CrMg3N4 in Pmn21
functional: ML-r²SCAN
bulk over shear modulus: 2.26

ordered NiAl0.5Ga0.5 in I4/mmm
functional: ML-r²SCAN
reflectance (450 nm): 44.1 %

Ba6AgP9Rh23 in P31m
functional: ML-r²SCAN
lowest plasma frequency: 1.17 eV

Pr2Ho6PdSeO12 in P-6
functional: ML-r²SCAN
mean sound speed: 2.87 km/s

As2Ba3S6 in C2/c
functional: ML-HSE
birefringence: 0.093

Os2P3SiZr12 in P1
functional: ML-r²SCAN
daylight through a 10 nm film: 22.0 %

Al6Sn2W in P-62m
functional: ML-r²SCAN
elastic constant (C44): 35.3 GPa

Sc2Te3 in Fddd, at T = 300 K
functional: ML-r²SCAN
frequency below which heat is carried (90%): 82 cm-1

Y4SeS3 in Pmn21
functional: ML-r2SCAN and r2SCAN+rVV10
highest polar longitudinal frequency: 327 cm-1

PtSrLa2Ir in P4/mmm
functional: ML-r²SCAN
absorption of a small sphere in water (700 to 1350 nm): 7.54 μm²/μm³

AuBaFe2 in Cmcm
functional: ML-r²SCAN
interband ε2 (5 eV): 4.80

N8Si6Sr in Imm2, point defect Ni_N, in the growth regime where the defect forms most readily
functional: ML-r2SCAN with HSE06 band edges
remark: further charges may be stable
formation energy with Fermi level at valence band top (charge +2): 0.89 eV

CuPd4Ru in P4/mmm
functional: ML-r²SCAN
magnetisation: 0.077 T

Ge3MoSe6 in P-1
functional: ML-r2SCAN+rVV10
hole mass (along c): 2.24 m_e

orthorhombic lanthanum ferrite (100) covered by tetragonal Ba2OTe(001)
functional: ML-r2SCAN+rVV10
shortest distance across: 2.72 Å

K2O5Se2 in P21/c
functional: ML-r²SCAN
Poisson ratio: 0.260

Ba2Pt in P4/mmm
functional: ML-r²SCAN
resistivity times mean free path along worst axis: 52 ×10⁻¹⁶ Ω m²

Pd2SnSi in Pmn21
functional: ML-r²SCAN
absorption of a small sphere in water (700 to 1350 nm): 5.81 μm²/μm³

AgCa2Ga7 in P-4m2
functional: ML-r²SCAN
interband ε2 (5 eV): 5.56

B12Cs2H12 in Fm-3
functional: ML-HSE
birefringence: 0.000

Mg2PaSb4Sc in P2/m
functional: ML-r2SCAN with spin–orbit coupling
conduction spin splitting: 0.0 meV

KBeAlAs2 in Pc
functional: ML-r2SCAN+rVV10 shifted to the HSE06 gap
predicted onset above band gap: 0.401 eV

In2HfGaN in P4/mmm
functional: ML-r²SCAN
interband ε2 (1.25 eV): 39.6

cubic indium phosphide (100) covered by trigonal lanthanum oxysulfide (0001)
functional: ML-r2SCAN+rVV10 with HSE06 band edges
conduction offset (film less substrate): 1.22 eV